Properties predicted by machine learning for possibly hypothetical materials (not calculations)

crystal & symmetry & theory & current spin polarisation P [%] \\
\hline
Cu$_{4}$Pd$_{7}$Pt & P$\bar{1}$ & ML-DFT-r2SCAN & 21 \\